Machine-learning estimates, not calculations

Crystal	Symmetry	Case	Theory	Remark	Result
o-hafnium dioxide	Pca21, No. 29	Mn_Hf-Sc_Hf pair	ML-predicted HSE06	shallow levels aren't counted	transition level above valence band (+1/0) 0.89 eV
elemental silicon-I	-	Pd_Si-Na_i pair	surrogate HSE06	shallow levels aren't counted	transition level above valence band (0/-1) 0.94 eV